Neural-network predictions for real and hypothetical materials:

* Mg2 Ni9 Y1 (#166), neutral yttrium monovacancy (V_Y), Y-rich: ML-r²SCAN E_form 4.3 eV